At the ML-DFT (r2SCAN) level, K2PrSbS4 (space group P21) shows a hole Frohlich coupling of 2.67.
According to ML-r²SCAN+rVV10 and r²SCAN, Ca2 Se4 Si1 (space group P21/m, No. 11) has a hole Frohlich coupling of 2.41.